Estimated by a model fitted to DFT

formula & system & functional & remark & (-1/-3) CTL above the VBM [eV] \\
\hline
ferroelectric orthorhombic HfO2 & Y atom occupying a Hf lattice site adjacent to a Ca atom occupying a Hf lattice site & estimated HSE06 & shallow levels aren't counted & 1.44 \\